Task: estimate the ML-DFT (r2SCAN) result for Cu3Ta on amorphous HfO2 (remark: a learned potential made the glass).
Answer: unrelaxed work of separation 1.54 J/m²

Q: What does ML-DFT (r2SCAN) give for Ba3GaN3HF in Pnma?
A: The static dielectric constant is 21.0.

Task: estimate the ML-DFT (r2SCAN) result for Er4Ir2Au in I4/mmm.
Answer: plasma frequency 3.81 eV

Task: estimate the ML-DFT (r2SCAN) result for V_O⁰ in HfGe2O6 in C2/c (under oxygen-rich conditions).
Answer: formation energy 3.38 eV

Q: What does ML-DD-RSH-CAM give for Mg_Li in Li2Pt(IO3)6 in P3 (remark: further charges may be stable)?
A: The transition level above valence band (0/-1) is 3.43 eV.

Task: estimate the ML-HSE06 with spin–orbit coupling result for the Ge0.25Si0.75/Si0.28125Ge0.65625Sn0.0625 heterojunction, pseudomorphic on GaAs(110) (remark: this method failed a lab check).
Answer: hole barrier from the first layer into the second -0.34 eV

Q: What does ML-r²SCAN+rVV10 give for Cs2PuCl5H in R3?
A: The formation energy is -2.12 eV/atom.

Task: estimate the ML-r²SCAN with hybrid band edges result for GaN with an a-Ga2O3 overlayer (remark: a learned potential made the glass; this method failed a lab check).
Answer: electron barrier 0.35 eV

Task: estimate the ML-r²SCAN with HSE06 band edges result for V_In in ScIn3P4 in P-43m (at the chemical potential limit most favorable to the defect) (remark: further charges may be stable).
Answer: formation energy with Fermi level in mid gap 3.13 eV

Task: estimate the ML-r²SCAN+rVV10 result for Al20.8Si17.7O51N10.4 glass (remark: a learned potential made the glass).
Answer: formation energy -2.71 eV/atom

Task: estimate the ML-RPBE result for the (3 1 0) La2Si5Sn3 surface in Cmmm.
Answer: adsorption energy of CO by RPBE -0.54 eV

Task: estimate the ML-r²SCAN+rVV10 result for Ni(001) on LaScO3(100) (orthorhombic perovskite structure) (remark: this method failed a lab check).
Answer: work of separation 1.83 J/m²

Q: What does ML-r²SCAN+rVV10 with HSE06 band edges give for V_H in C14H21NO4 in P-1 (remark: further charges may be stable)?
A: The transition level above valence band (+1/0) is 1.00 eV.

Task: estimate the ML model of a dielectric-dependent hybrid with spin–orbit coupling result for the β-Ga1.5In0.5O3/β-Al0.25In0.25Ga1.5O3 heterojunction, pseudomorphic on β-Al0.75Ga1.25O3(010) (remark: this method failed a lab check).
Answer: electron barrier from the first layer into the second 0.53 eV

Q: What does ML-HSE06 with spin–orbit coupling give for the ZnO/InN heterojunction, pseudomorphic on In0.25Ga0.75N(10−10) (remark: this method failed a lab check)?
A: The electron barrier from the first layer into the second is -0.84 eV.

Task: estimate the ML-r²SCANh result for LiBeAsO4 in I-4.
Answer: formation energy -2.14 eV/atom

Q: What does ML-HSE06 with spin–orbit coupling give for the Sn0.125Ge0.875/Si0.71875Ge0.1875Sn0.09375 heterojunction, pseudomorphic on GaAs0.375P0.625(001) (remark: this method failed a lab check)?
A: The electron barrier from the first layer into the second is -0.16 eV.

Q: What does ML-DFT (r2SCAN) give for the (1 0 0) K20NaGe5O4 surface in F-43m?
A: The surface energy is 0.16 J/m2.

Q: What does ML-r²SCAN+rVV10 with HSE06 band edges give for KBr (100)/MgWO4 (110)?
A: The valence offset (film less substrate) is 1.31 eV.

Task: estimate the ML-r²SCAN+rVV10 result for the TaSi2 (0001) (C40 type)/Mo (110) interface (remark: this method failed a lab check).
Answer: work of separation 5.16 J/m²

Task: estimate the ML-DFT (r2SCAN) result for the (1 5 0) Ca3Bi2O surface in Cmcm.
Answer: work function 3.79 eV

Task: estimate the ML model of a learned potential result for germanium-antimony-tellurium-selenium glass (10 at.% Ge, 9 at.% Sb, 10 at.% Te and 71 at.% Se).
Answer: density 4.53 g/cm³

Task: estimate the ML-DFT (r2SCAN) result for the (10-11) kappa-Hf9Mo4B surface.
Answer: work function 3.75 eV

Q: What does ML-r²SCAN+rVV10 give for La2NbO4 in Ama2?
A: The shear modulus is 62 GPa.